Estimates, from a fitted model

The ML-estimated lattice thermal conductivity κ_L of GeBi<sub>3</sub>AsDy<sub>7</sub> takes the value 1.6 W/(m K).
Summary
Hg3Ru
ML-estimated phononic thermal conductivity: 0.69 W m⁻¹ K⁻¹
Hf3ScSb2 features an ML-estimated lattice contribution to the thermal conductivity of 4.6 W/(m K).